Machine-learning estimates, not calculations

Formula  Method  Remark  Ideal work of separation (W$_{sep}$) [J/m²]
B2 HoRh(110)/perovskite GdGaO$_3$(110) junction  estimated r2SCAN+rVV10  this method failed a lab check: work of separation  2.2